ML-DFT (r2SCAN) gives Na2GeWS6 [P-31c, #163] a lattice contribution to the thermal conductivity at 300 K (directional average, single isotope per element, r2SCAN + BTE) of 1.1 W/(m·K). ML-r2SCAN+rVV10 gives ZnSn2Bi [R3m, #160] an E_f of 0.1 eV/atom. ML-r2SCANh predicts that RbHI2 [Immm] has an electronic dielectric constant of 2.9. ML-r2SCAN+rVV10 gives LaCdAsSe [P3m1, #156] an effective mass of a hole (m*h) of 0.6 m_0. ML-DFT (r2SCAN) predicts that the magnesium–barium anti-site defect pair in BaMg2Au [Cmcm, #63] (charge: 0) has a ΔE for site exchange of a nearby atom pair of 1.5 eV. ML-DFT (r2SCAN) gives Nb4O8F3 [Immm, #71] a bulk modulus K of 182 GPa. ML-r2SCAN+rVV10 predicts that Ba3CuPuS6 [R-3c, #167] (remark: without LO-TO splitting) has a highest-frequency Γ mode without LO–TO splitting of 307 cm⁻¹. ML-r2SCAN with hybrid band edges gives an a-Hf0.6Sc0.4S1.8/WSe2 monolayer stack (remark: a learned potential made the glass; this method failed a lab check) an electron barrier height of 0.6 eV.